P63/mmc Hf(0001) on Fm-3m HoAs(100) | ML-r2SCAN+rVV10 (remark: this method failed a lab check) | work of separation per unit area 2.3 J m-2
I4/m Nb5Te4(110) on P-43n Ag3PO4(110) | ML-r2SCAN+rVV10 (remark: this method failed a lab check) | work of separation per unit area 1.2 J m-2
cubic NiMnSb (110) grown on orthorhombic Ca2SiO4 (100) | ML-r2SCAN+rVV10 (remark: this method failed a lab check) | work of separation per unit area 0.8 J m-2
Fm-3m BaF2(110) on C2/m TaAs2(20-1) | ML-r2SCAN+rVV10 (remark: this method failed a lab check) | work of separation per unit area 0.4 J m-2